Q: What does ML-r2SCAN with HSE06's shift give for amorphous Hf54Al36Ti10 oxide (remark: a learned potential made the glass; this method failed a lab check)?
A: The estimated Tauc band gap is 4.33 eV.